Learned estimates of DFT results for real and hypothetical materials (not simulated directly):

the NbTa$_2$AlB$_4$ (10$\bar{1}$6) surface [No. 194] was studied in ML-r2SCAN, where its specific surface energy equals 2.8 J/m². Within ML-r²SCAN+rVV10, the Ge(SeO$_3$)$_2$ (100) surface [No. 84] is found to have a specific surface energy of 0.5 J/m². Within ML-r2SCAN, La$_6$Cu$_{11}$Ge$_5$ [No. 8] is found to have an E$_f$ of -0.4 eV per atom. CaBe$_3$AgAsP$_2$ [No. 62] (temp. 300 K) was studied in ML-r2SCAN, where its phonon thermal conductivity of the isotopically pure crystal equals 4 W/mK. orthorhombic Sr$_3$Sn$_2$O$_7$(100)/cubic ScSe(100) was studied in ML-r²SCAN+rVV10 (remark: this method failed a lab check), where its work of interfacial separation equals 1.1 J/m². Within ML-r²SCAN with HSE06 band edges, lithium on the zinc site (Li$_{Zn}$) in CuZn$_2$InS$_4$ [No. 121] (at the defect's most favorable μ limit) (remark: further charges may be stable) is found to have a formation energy with the Fermi level at midgap of 0.1 eV. Within ML-HSE06, SrNdAlO$_4$ [No. 65] (remark: 4f levels left out) is found to have a predicted band gap E$_g$ of 4.6 eV. Hf$_6$ZrNbSiC$_7$ [No. 5] was studied in ML-r2SCAN, where its bulk modulus equals 225 GPa. Within ML-r2SCAN, Ti6CoGa2 [P-62m] is found to have a shear modulus G of 67 GPa. amorphous Sb7Te93 was studied in ML-r²SCAN+rVV10 (remark: a learned potential made the glass), where its ΔE$_f$ equals 0.1 eV per atom. CoGe$_4$MoRu$_2$ [No. 146] was studied in ML-r2SCAN, where its bulk modulus equals 181 GPa. Zr in Co at 550 K was studied in ML-r2SCAN, where its Gibbs energy of GB segregation equals -1.0 eV. Within ML-r2SCAN, the TaAg$_3$ (100) surface [No. 11] is found to have a specific surface energy of 1.1 J/m². a film of Ir$_2$Si on β-Ga$_2$O$_3$(001) was studied in ML-r²SCAN with HSE06 band edges (remark: this method failed a lab check), where its E$_c$ − E$_F$ at the interface equals 0.5 eV. Within ML-r2SCAN, AgInMo$_2$O$_8$ (silver indium molybdate) [No. 166] is found to have a predicted band gap E$_g$ of 3.2 eV. Within ML-r²SCAN+rVV10 with HSE06 band edges, the cubic NiAl(110)/tetragonal InGaSb$_2$(100) [zincblende (110)] interface (remark: this method failed a lab check) is found to have an E$_c$ − E$_F$ at the interface of -0.2 eV. Within ML-r2SCAN, YCu2 on 4H-SiC(0001) is found to have an interface energy per unit area of 1.2 J/m². Within ML-r²SCAN+rVV10 with HSE06 band edges, a SiC(100) [F$\bar{4}$3m]/tetragonal FeF$_2$(110) junction is found to have a valence band offset ΔE$_v$ (positive if lower in FeF$_2$) of 0.1 eV. MgBr$_2$ (magnesium bromide) [No. 227] was studied in ML-PBE0 (remark: without LO-TO splitting), where its top zone-centre optical mode equals 285 cm-1. Within an ML model of a learned potential, melt-quenched amorphous As$_{0.83}$Ga$_{0.13}$Si$_{0.04}$ is found to have a mass density of 4.6 g/cm^3. Within ML-r²SCAN+rVV10, melt-quenched amorphous Mg$_{0.33}$In$_{0.27}$Si$_{0.23}$Zn$_{0.17}$O$_{1.36}$ (remark: a learned potential made the glass) is found to have a Young's modulus of 103 GPa. melt-quenched amorphous Ta$_{0.72}$Ba$_{0.2}$Bi$_{0.08}$O$_{2.12}$ was studied in ML-r²SCAN+rVV10 (remark: a learned potential made the glass), where its ΔE$_f$ equals -3.0 eV per atom. Within ML-HSE06, Er$_5$SiP$_3$ [No. 160] (remark: 4f levels left out) is found to have a predicted band gap E$_g$ of 0.0 eV. Within ML-r²SCAN+rVV10, the MnZn$_2$Se$_2$S (110) surface [No. 36] (from the bulk band edges) is found to have an ionization potential of 6.0 eV. Within ML-r2SCAN, Si2H4ICl [C2/m] is found to have an E$_f$ of -0.3 eV per atom. Within ML-r2SCAN, SnMgSc$_4$Sb$_6$O$_{24}$ [No. 2] is found to have a bulk modulus of 187 GPa. Within ML-r²SCAN+rVV10, BaDy$_2$Bi$_6$Te$_{13}$ [No. 19] (remark: without LO-TO splitting) is found to have a top zone-centre optical mode of 164 cm-1. Within ML-r2SCAN, CaIrB [No. 64] is found to have an E$_f$ of -0.6 eV per atom. SrCdGa$_3$ [No. 167] was studied in ML-r2SCAN, where its unscreened plasma frequency equals 4.4 eV. Within ML-r²SCAN+rVV10, Nd$_3$GaS$_6$ [No. 36] is found to have a direction-averaged phonon thermal conductivity of the isotopically pure crystal at 300 K from the Boltzmann transport equation with r2SCAN of 3 W/mK. Within ML-HSE06, chlorine on the oxygen site (Cl$_{O}$) in xenotime-type holmium arsenate (remark: further charges may be stable; 4f levels left out) is found to have a donor level (0/+) above E$_v$ of 3.7 eV. In0.8125Ga0.1875As0.6875P0.3125/AlAs on GaAs(110) was studied in ML-HSE06 + spin-orbit coupling (remark: this method failed a lab check), where its conduction band offset ΔE$_c$ (positive if lower in In$_{0.8125}$Ga$_{0.1875}$As$_{0.6875}$P$_{0.3125}$) equals 0.5 eV.